| formula | symmetry | theory | highest phonon frequency [cm-1] |
|---|---|---|---|
| K2NaCo(NO2)6 | Fm-3 | ML-r2SCAN+U | 1492 |
| Ba2Nb2O7 | C2/m | ML-r2SCAN meta-GGA | 915 |
| Li4Ga3Ge3O12Br | P-43n | ML-r2SCAN meta-GGA | 869 |
| Sr2GaAlS5 | Cmc21 | ML-r2SCAN+rVV10 | 469 |
| Tb6VNiSe16 | P-4m2 | ML-r2SCAN+rVV10 | 293 |
| V2Ti2C3 | C2/m | ML-r2SCAN meta-GGA | 776 |
| Sr2NbWN5 | Cmc2_1 | ML-r2SCAN meta-GGA | 959 |
| CaLa2MoO6 | R-3 | ML-r2SCAN meta-GGA | 679 |
| PrAsO3 | P-1 | ML-r2SCAN+U | 801 |
| Li5ReO6 | C2/m | ML-r2SCAN meta-GGA | 828 |
| La4Be5Zn5O3 | P-6 | ML-r2SCAN+rVV10 | 671 |
| Fr2HgO2 | P4_2/mnm | ML-r2SCAN meta-GGA | 652 |
| ZnCaFeF7 | P2/c | ML-r2SCAN+U | 615 |
| K(NO3)2NO2 | C2221 | ML-r2SCAN+rVV10 | 1676 |
| Mg2As2O7 | C2/m | ML-r2SCAN meta-GGA | 1031 |
| Ba2YPO6 | Cmc2_1 | ML-r2SCAN meta-GGA | 1002 |
| Mg5Be2Zn3Se5S5 | P-1 | ML-r2SCAN meta-GGA | 557 |
| Cd3PI2Br | Pm | ML-r2SCAN+rVV10 | 350 |
| Pt2MoSn | I4/mmm | ML-r2SCAN meta-GGA | 223 |
| LaAs4Al8 | I4/mmm | ML-r2SCAN meta-GGA | 349 |
| Rb5Zr4Bi6F60 | P-1 | ML-r2SCAN+rVV10 | 689 |
| Sr3LuAl3B2O12 | Cc | ML-r2SCAN meta-GGA | 1223 |
| Rb6PmY4Br21 | P63/mmc | ML-r2SCAN+rVV10 | 246 |
| Sr3UO6 | R-3 | ML-r2SCAN meta-GGA | 690 |